Estimates, from a fitted model

Au4C4Si    ML-estimated direct gap    1.18 electron-volts